Neither calculated nor measured, every value below is a machine-learned model's estimate of what the named method would find. Some random noise has been added.

Note on the W(110)/B-ended ScB2(11-21) (aluminium diboride structure) interface with 2.4e14 atoms/cm² of C (remark: not checked against measurements): relaxed separation energy per unit area with ML-estimated r2SCAN is about 4.4 J/m².
Checked the ML-estimated r2SCAN impurity-modified work of separation for Ti(0001) on rutile-type ZnF2(100) with 1 ML of B between them (remark: not checked against measurements) and got 0.7 J/m².
The ML-estimated r2SCAN interfacial dopant segregation energy for the Hf interstitial in the interfacial region of Gd/Si(001) (remark: an idealized interface) is about -2.35 eV.
The stepwise interstitial binding energy for an interstitial Ag atom attached to the vacancy-dopant cluster SiV in Ge (remark: all defects neutral), according to ML-estimated HSE06, is 4.04 eV.
The overall binding energy obtained with ML-estimated HSE06 for the vacancy-dopant cluster Se2In2V in Ge (remark: all defects neutral) is 6.2 eV.
What does ML-estimated r2SCAN+rVV10 give for the relaxed separation work of HfO2(100) (polar orthorhombic hafnia structure) covered first with Mg impurities at 6.9e14 cm⁻² and then with Rh(001) (remark: this method failed a lab check: a work of adhesion's change between two substrates)? 1.7 J/m2.
Checked the ML-estimated HSE06 total binding energy for a vacancy whose nearest neighbours include one Se and three Sb in silicon (remark: all defects neutral) and got 7.3 eV.
If ML-estimated HSE06 is used for the Cl_O substitutional defect as a nearest neighbour of a single Zr atom replacing Cu in Cu2O (Pn-3m), the resulting pair binding strength (energy by which the neutral pair lies below its separate neutral constituents) is about 0.2 eV.
In the case of monolayer WS2 with one Sb atom in place of a host W atom sitting right next to As occupying one W site, the defect binding energy (pair and separate parts all uncharged, positive means bound) from ML-estimated HSE06 is about 1.2 eV.
As for one Cu atom in place of a host Ce atom as a nearest neighbour of the Zn_Ce substitutional defect in CeO2 (remark: all defects neutral), the defect-defect binding energy with ML-estimated HSE06 comes out at 0.3 eV.
With exchange and correlation described by ML-estimated r2SCAN, the separation energy per unit area (after relaxation, impurity kept on the side that minimizes the energy) for the interface between NiAl(110) and anti-CdI2-type Ta2C(01-12) containing 5.9 atoms/nm² of N (remark: not checked against measurements) is 1.27 J/m2.
Note on a single Fe interstitial at the Si(001) face beneath a layer of Pt2Ge (remark: an idealized interface): segregation energy (minimum dopant energy over interface sites minus its energy within the semiconductor) with ML-estimated r2SCAN is -1.67 eV.
When the nearest-neighbour configuration of the As vacancy and a single F atom replacing As in BAs (F-43m) is treated with ML-estimated HSE06, the neutral-pair binding energy (positive when the pair is more stable than its separate neutral parts) is about 1.15 eV.
The short answer is that the ML-estimated HSE06 interstitial binding energy (relative to the existing neutral cluster and a distant neutral interstitial, positive if bound) for a single Zn interstitial trapped by a monovacancy with two Be substituted in its first shell in Ge (Fd-3m) is about 3.86 eV.
System: the Mo interstitial as a nearest neighbour of the Nb interstitial in Ge (Fd-3m); functional: ML-estimated HSE06; neutral binding energy (referenced to the two isolated neutral defects, positive if pairing is favoured): 1.6 eV.
